Predictions of a model fitted to DFT for materials that may not exist

Q: What does ML-r²SCAN+rVV10 give for a dilute Au solute in Bi in R-3m?
A: The solution energy relative to the elemental solute is 0.82 eV.

Task: estimate the ML-r2SCAN result for LaIn5FeSn6Pd4 in P4/mmm, tetragonal.
Answer: Drude plasma frequency 3.53 eV

Task: estimate the ML-r2SCAN result for La2Si4CAs6 in P21/c, monoclinic.
Answer: electronic dielectric constant 12.2

Task: estimate the ML-r²SCAN+rVV10 result for the Ba2PoF2 (105) surface in I4/mmm, tetragonal.
Answer: IP 3.39 eV

Task: estimate the ML-r²SCAN+rVV10 result for a-AlSeS (atomic ratio Al:Se:S = 41:16:43) (remark: a learned potential made the glass).
Answer: mass density 2.91 g/cm^3

Task: estimate the ML-r²SCAN+rVV10 result for a-GeSeS (atomic ratio Ge:Se:S = 47:49:4) (remark: a learned potential made the glass).
Answer: mass density 4.62 g/cm^3

Task: estimate the ML-r²SCAN+rVV10 result for monolayer ZrS2 supported on HfSiS.
Answer: work per unit area to rigidly separate the interface 0.27 J m-2

Task: estimate the ML-r2SCAN result for Zn3Ga2N2O11 in P-6m2, hexagonal (remark: without LO-TO splitting).
Answer: highest phonon wavenumber at q = 0 (without LO–TO splitting) 1294 1/cm

Task: estimate the ML-r2SCAN result for Sr4Ag3Si in R-3m.
Answer: bulk modulus B 34.1 GPa

Q: What does ML-r²SCAN with HSE06 band edges give for a S monovacancy (V_S) in Ca4BeS5 in I-4m2, tetragonal (growth conditions giving the lowest defect formation energy) (remark: further charges may be stable)?
A: The energy of defect formation with the Fermi level at the gap centre is -0.33 eV.

Task: estimate the ML-r2SCAN result for BiMnO(PO4) in P-1, triclinic.
Answer: bulk modulus B 65 GPa

Q: What does ML-r²SCAN with HSE06 band edges give for an O monovacancy (V_O) in IrAs3O9 in P-1, triclinic (growth conditions giving the lowest defect formation energy) (remark: further charges may be stable)?
A: The energy of defect formation with the Fermi level at the gap centre is 0.78 eV.

Q: What does ML-r2SCAN give for the Ni3Ir/amorphous HfO2 interface, interfacial oxygen 4.5 nm⁻² (remark: a learned potential made the glass)?
A: The unrelaxed Wad is 2.50 J m-2.

Q: What does ML-r2SCAN give for Pd2CuSn in Pmma, orthorhombic?
A: The ΔHf is -0.34 eV/atom.

Q: What does ML-HSE06 give for NaAu(SO4)2 in P21/c?
A: The electronic dielectric constant is 2.77.

Task: estimate the ML-r2SCAN result for crystalline Al3Ti on amorphous Al2O3 (remark: a learned potential made the glass).
Answer: unrelaxed Wad 1.73 J m-2